Crystal, Space group, Method, Bulk elastic modulus [GPa]
ThAl3, "R-3m, #166", ML-DFT (r2SCAN), 85
Sr2PtZn3Ga4, "P-4m2, #115", ML-DFT (r2SCAN), 67
Ti2VO4, "Cmmm, #65", ML-r2SCAN+U, 170
Lu3Ni7B2, "P-31m, #162", ML-DFT (r2SCAN), 157
Li3SiSe2, "P-3m1, #164", ML-DFT (r2SCAN), 37.7
Ta8Ni4SbAs3, "Pm, #6", ML-r2SCAN+rVV10, 209
Rh3Be5, "Im-3m, #229", ML-DFT (r2SCAN), 202
Ba2InSi2Au, "P63/mmc, #194", ML-DFT (r2SCAN), 48.7